Task: estimate the ML-r²SCAN+rVV10 with HSE06 band edges result for Ir on In's site in AgCdInSe3 in Cm (remark: further charges may be stable).
Answer: (-/0) CTL below the CBM 0.04 eV

Task: estimate the ML-r²SCAN+rVV10 and r²SCAN result for CsYSnS4 in No. 19.
Answer: highest longitudinal piezoelectric charge constant d 0.7 pC/N

Q: What does ML-r2SCAN meta-GGA give for La8Y7MgSc3Al21 in No. 6?
A: The volume per atom is 23.9 A^3/atom.

Q: What does ML-r²SCAN+rVV10 give for AgPb4S8 in No. 15?
A: The ΔHf (incl. SOC) is -0.22 eV/atom.